Machine-learning estimates, not calculations

Calculations on a TlCl(110) [Pm-3m]/Sc2S3(001) [Fddd] junction with ML-predicted r2SCAN+rVV10 yield a work of separation of 0.88 J/m². With ML-predicted r2SCAN+rVV10, we obtain for Pm-3m ZrRh3(100) on P4/nmm ZrS(001) a work of separation of 2.44 J/m². With ML-predicted r2SCAN+rVV10, we obtain for a Cd(0001) [P6_3/mmc]/MoSe2(0001) [P6_3/mmc] junction (remark: this method failed a lab check: work of separation) a work of separation of 0.48 J/m². With ML-predicted r2SCAN+rVV10, we obtain for Cmcm Nb2B3(010) on F-43m CdTe(100) (remark: this method failed a lab check: work of separation) a work of separation of 2.07 J/m².